Fm-3m TiN(100) on P-3m1 SnSe2(0001)
functional: ML-r2SCAN+rVV10 with HSE06 band edges
remark: this method failed a lab check
electron barrier: 0.20 eV

PtIn2(110) [Fm-3m] contact on BaAl2O4(0001) [P6322]
functional: ML-r2SCAN+rVV10 with HSE06 band edges
remark: this method failed a lab check
electron barrier: 2.02 eV

Mo(110) [Im-3m] contact on Y2Si2O7(110) [C2/m]
functional: ML-r2SCAN+rVV10 with HSE06 band edges
remark: this method failed a lab check
electron barrier: 1.82 eV

Cu(100) [Fm-3m] contact on BPO4(100) [I-4]
functional: ML-r2SCAN+rVV10 with HSE06 band edges
remark: this method failed a lab check
electron barrier: 1.90 eV

Fddd TiGe2(111) on Cmcm BaPdS2(010)
functional: ML-r2SCAN+rVV10 with HSE06 band edges
remark: this method failed a lab check
electron barrier: 0.16 eV

P4/mmm TiAl(001) on Fd-3m C(111), fit 4
functional: ML-r2SCAN+rVV10 with HSE06 band edges
remark: this method failed a lab check
electron barrier: 4.17 eV

CoGe(100) [C2/m] contact on Cu2SnS3(010) [Cc]
functional: ML-r2SCAN+rVV10 with HSE06 band edges
remark: this method failed a lab check
electron barrier: -0.07 eV

Cmcm BaPd(010) on P-4m2 InGaAs2(100) [zincblende (110)]
functional: ML-r2SCAN+rVV10 with HSE06 band edges
remark: this method failed a lab check
electron barrier: 0.10 eV